Predictions of a model fitted to DFT for real and hypothetical materials.

| Crystal | Space group | Theory | Remark | Result |
|---|---|---|---|---|
| orthorhombic Zr2NiSbTe | Cmmm, no. 65 | ML-r2SCAN+rVV10 | without LO-TO splitting | highest-frequency Γ mode without LO–TO splitting 249 cm-1 |
| Sb (0001)/single-layer SnS2 junction | - | ML-r2SCAN+rVV10 | - | ideal work of separation (unrelaxed) 0.28 J m⁻² |
| melt-quenched amorphous Si22.2Sr10.5Y4.9O62.3 | - | an ML model of a learned potential | - | density (d) 3.35 g/cc |
| NiAl(110) on MgF2(110) (rutile structure) | - | ML-r2SCAN+rVV10 | this method failed a lab check | work of separation W_sep 0.52 J m⁻² |